Estimates for ideal, clean interfaces

| Crystal | Method | Work of separation [J/m²] |
|---|---|---|
| hexagonal Zr₃Al₃C₅ (0001) on face-centered cubic Au (111) | ML-predicted r2SCAN+rVV10 | 2.95 |